Surrogate-model predictions

Within ML-HSE06, the Na–F complex (Na(Ga)–F(i)) in gallium(III) nitride (GaN) (remark: shallow levels aren't counted) is found to have a (1-/2-) charge transition level below the CBM of 1.59 eV.

Within surrogate HSE06, the Na–Nb complex (Na(B)–Nb(B)) in zinc-blende boron arsenide (remark: shallow levels aren't counted) is found to have a (0/1-) charge transition level below the CBM of 0.56 eV.

The C–vacancy complex (C(Se)–Va(Zn)) in zinc(II) selenide (ZnSe) was studied in surrogate HSE06 (remark: shallow levels aren't counted), where its (2+/0) charge transition level below the CBM equals 1.95 eV.

S on O's site next to interstitial H in MgO [Fm-3m] was studied in surrogate HSE06 (remark: shallow levels aren't counted), where its (3+/1+) charge transition level below the CBM equals 6.45 eV.

The Ba–Hf complex (Ba(Si)–Hf(Si)) in beta-silicon nitride was studied in ML-HSE06 (remark: shallow levels aren't counted), where its (2+/1+) charge transition level below the CBM equals 5.69 eV.

The Mg–Ti complex (Mg(Zr)–Ti(Zr)) in zircon (ZrSiO4) was studied in surrogate HSE06 (remark: shallow levels aren't counted), where its (0/2-) charge transition level below the CBM equals 5.42 eV.

The In–Ta complex (In(Hf)–Ta(Hf)) in monoclinic HZO (HfZrO4) [Pc] (alloy in an ordered configuration) was studied in estimated HSE06 (remark: shallow levels aren't counted), where its (1-/2-) charge transition level below the CBM equals 0.36 eV.

Ti on Ga's site next to W on Ga's site in β-Ga2O3 [C2/m] was studied in ML-estimated HSE06 (remark: shallow levels aren't counted), where its (1+/0) charge transition level below the CBM equals 0.64 eV.

Mo on In's site next to interstitial N in bixbyite In2O3 [Ia-3] was studied in estimated HSE06 (remark: shallow levels aren't counted), where its (2+/1+) charge transition level below the CBM equals 0.53 eV.

The La–vacancy complex (La(Zr)–Va(Zr)) in monoclinic zirconium dioxide was studied in ML-predicted HSE06 (remark: shallow levels aren't counted), where its (1-/3-) charge transition level below the CBM equals 3.08 eV.

The As–Li complex (As(Si)–Li(i)) in zinc-blende SiGe (alloy in an ordered configuration) was studied in estimated HSE06 (remark: shallow levels aren't counted), where its (2+/0) charge transition level below the CBM equals 0.26 eV.

Within ML-HSE06, the Al–Be complex (Al(Ce)–Be(Ce)) in ceria (cerium dioxide) [Fm-3m] (remark: shallow levels aren't counted) is found to have a (2+/1+) charge transition level below the CBM of 2.79 eV.